Values estimated by a neural network for known or invented materials (not calculations).

* WPdMoMgO₈ (space group P4/mmm), V_Mg center: ML-hybrid DFT (HSE06) (remark: further charges may be stable) (+/0) level relative to the valence band maximum 0.37 eV
* WSrO₄ (space group P4/nbm), Cl_O center: ML-r²SCAN with HSE06 band edges (remark: further charges may be stable) (+/0) level relative to the valence band maximum 3.62 eV
* Sr2AlGeP (space group P21/m), Si on Al's site: ML-r²SCAN+rVV10 with HSE06 band edges (remark: further charges may be stable) (+/0) level relative to the valence band maximum 0.59 eV
* Hg₃MgSe₄ (space group P4̄3m), Se_Hg center: ML-hybrid DFT (HSE06) (remark: further charges may be stable) (+/0) level relative to the valence band maximum 0.38 eV
* chalcopyrite MgGeAs₂, V_Ge center: ML-r²SCAN with HSE06 band edges (remark: further charges may be stable) (+/0) level relative to the valence band maximum 0.22 eV
* HfO₂ (space group Pca2₁), F_O center: ML-r²SCAN with HSE06 band edges (remark: further charges may be stable) (+/0) level relative to the valence band maximum 5.47 eV
* ScYTe₃ (space group C2/c), Te_Y center: ML-r²SCAN+rVV10 with HSE06 band edges (remark: further charges may be stable) (+/0) level relative to the valence band maximum 0.23 eV
* Na₂Te₃ (space group Cmc2₁), F_Te center: ML-r²SCAN+rVV10 with HSE06 band edges (remark: further charges may be stable) (+/0) level relative to the valence band maximum 0.48 eV
* RhAgO₂ (space group R3̄m), Mn_Ag center: ML-r²SCAN with HSE06 band edges (remark: further charges may be stable) (+/0) level relative to the valence band maximum 1.49 eV
* Ni₂Cu₃Ti₅O₁₅ (space group P4̄2m), Cl_O center: ML-r²SCAN with HSE06 band edges (remark: further charges may be stable) (+/0) level relative to the valence band maximum 2.39 eV
* In₂Ba₄S₂Se₅ (space group P4/mbm), Cr_In center: ML-r²SCAN+rVV10 with HSE06 band edges (remark: further charges may be stable) (+/0) level relative to the valence band maximum 0.89 eV
* BiBa₄LiTe₃ (space group Pmmn), Dy_Li center: ML-r²SCAN+rVV10 with HSE06 band edges (remark: further charges may be stable; 4f levels left out) (+/0) level relative to the valence band maximum 1.47 eV
* Bi₂AlLiFr₂ (space group Ibam), Co_Li center: ML-DD-RSH-CAM (remark: further charges may be stable) (+/0) level relative to the valence band maximum 1.11 eV
* V₂ZrCaO₈ (space group I4̄m2), Nb_Zr center: ML-DD-RSH-CAM (remark: further charges may be stable) (+/0) level relative to the valence band maximum 3.70 eV
* NbMgBiO₅ (space group P2₁/c), Hᵢ center: ML-r²SCAN with HSE06 band edges (remark: further charges may be stable) (+/0) level relative to the valence band maximum 3.62 eV
* TiHfBa₂O₆ (space group P4mm), Ta_Hf center: ML-hybrid DFT (HSE06) (remark: further charges may be stable) (+/0) level relative to the valence band maximum 3.62 eV
* Al₇GaAs₈ (space group Cm), As_Al center: ML-r²SCAN with HSE06 band edges (remark: further charges may be stable) (+/0) level relative to the valence band maximum 1.06 eV
* TiZrBa₂O₆ (space group Fm3̄m), F_O center: ML-hybrid DFT (HSE06) (remark: further charges may be stable) (+/0) level relative to the valence band maximum 3.69 eV
* YF₃ (space group P6₃/m), Hᵢ center: ML-r²SCAN with HSE06 band edges (remark: further charges may be stable) (+/0) level relative to the valence band maximum 6.74 eV
* NbCsB₂O₆ (space group Pmn2₁), Ti_Nb center: ML-r²SCAN with HSE06 band edges (remark: further charges may be stable) (+/0) level relative to the valence band maximum 1.40 eV
* InCuO₂ (space group P6₃/mmc), Cl_O center: ML-hybrid DFT (HSE06) (remark: further charges may be stable) (+/0) level relative to the valence band maximum 1.56 eV
* Pa3Rh3Sb4 (space group I-43d), Sn on Sb's site: ML-r²SCAN with HSE06 band edges (remark: further charges may be stable) (+/0) level relative to the valence band maximum 0.19 eV
* AlErCO (space group P6₃mc), F_O center: ML-r²SCAN with HSE06 band edges (remark: further charges may be stable; 4f levels left out) (+/0) level relative to the valence band maximum 2.22 eV
* CdBeSe2 (space group Pna21), Pm on Cd's site: ML-r²SCAN with HSE06 band edges (remark: further charges may be stable; 4f levels left out) (+/0) level relative to the valence band maximum 2.65 eV
* Al₂SbAs (space group P4̄m2), Si_Al center: ML-r²SCAN+rVV10 with HSE06 band edges (remark: further charges may be stable) (+/0) level relative to the valence band maximum 1.28 eV
* AgHg2GaS4 (space group I-42m), F on S's site: ML-hybrid DFT (HSE06) (remark: further charges may be stable) (+/0) level relative to the valence band maximum 1.19 eV
* HgCdMg₄As₄ (space group I4mm), As_Mg center: ML-r²SCAN with HSE06 band edges (remark: further charges may be stable) (+/0) level relative to the valence band maximum 0.68 eV
* Al₃GaN₄ (space group Pm), C_N center: ML-hybrid DFT (HSE06) (remark: further charges may be stable) (+/0) level relative to the valence band maximum 0.64 eV
* ZrO₂ (space group Pbca), Zrᵢ center: ML-r²SCAN with HSE06 band edges (remark: further charges may be stable) (+/0) level relative to the valence band maximum 4.09 eV
* Al₂O₃ (space group C2/m), C_O center: ML-DD-RSH-CAM (remark: further charges may be stable) (+/0) level relative to the valence band maximum 3.59 eV
* LiPbAt3 (space group P3m1), Li vacancy: ML-r²SCAN with HSE06 band edges (remark: further charges may be stable) (+/0) level relative to the valence band maximum 0.04 eV
* ZnMg₃S₄ (space group P4̄3m), Al_Zn center: ML-hybrid DFT (HSE06) (remark: further charges may be stable) (+/0) level relative to the valence band maximum 4.03 eV